A fitted model's guesses

glassy Si0.38Ta0.36Y0.26O1.27N0.52; ML-r²SCAN (remark: a learned potential made the glass); estimated E_g (with band tails): 2.89 eV
amorphous W58Zr42; ML-r²SCAN (remark: a learned potential made the glass; the modulus is about 15% above a fully relaxed glass's); modulus of elasticity: 119 GPa
cubic Al8Cr5(110) surface in I-43m; ML-r²SCAN; workfunction: 4.37 eV
amorphous SiO2–HfO2 dielectric stack incorporating a layer of Sr–Sn–O with cation fractions of 75% Sr and 25% Sn; ML-r²SCAN (remark: a learned potential made the glass; this method failed a lab check; the HfO2 is largely crystalline); threshold voltage shift: -0.914 V
tetragonal GeLi2O4Pb in I-42m; ML-r²SCAN; κ_L (avg., isotopically pure, 300 K, r2SCAN-BTE): 2.18 W m⁻¹ K⁻¹
MoP (10-10)/WO3 (001) contact, fit 2; ML-r²SCAN+rVV10 with HSE06 band edges (remark: this method failed a lab check); electron barrier height: -0.60 eV
Ta (110)–Sr2TiO4 (001) interface; ML-r²SCAN+rVV10 with HSE06 band edges; electron barrier height: -0.34 eV
glassy Nb2O5-Ta2O5-La2O3 (molar ratio 46:36:18); ML-r²SCAN+rVV10 (remark: a learned potential made the glass); modulus of elasticity: 75 GPa
Ta2WC2 in P4/nmm, (001) surface; ML-RPBE; energy of hydrogen adsorption with the revised Perdew–Burke–Ernzerhof (RPBE) functional: 0.00 eV
CdTe/In0.75Al0.25P on GaSb(001); ML-HSE06+SOC (remark: this method failed a lab check); VBO (first layer − the second layer): 0.40 eV
orthorhombic Al2O5Si in Pnma, bromine substituting for oxygen (BrO); ML-r²SCAN with HSE06 band edges (remark: further charges may be stable); (0/1−) level relative to the valence band maximum: 5.55 eV
orthorhombic Ba6Co24Fe5Ni4Sn14 in Cmmm; ML-r²SCAN; electron-phonon resistivity at 300 K: 71 μΩ·cm